These calculated values have been blurred a little, so none is exact

HfO2 [P21/c], Mn migration by the interstitial mechanism, monoclinic, charge +2, unpaired electrons: 3 by approximate r2SCAN (remark: If the spin changes on the way, to 5 unpaired electrons, the barrier in r2SCAN could be as low as 2.97 eV; If the spin changes on the way, to 5 unpaired electrons, the barrier in HSE06 could be as low as 2.69 eV) => migration barrier E$_m$ in the [1 0 1] direction 3.57 eV